{"formula": "Ta10Nb11", "sg": "I4/mmm, No. 139", "case": "(101)-oriented surface", "xc": "ML-r2SCAN", "work function φ [eV]": 3.90}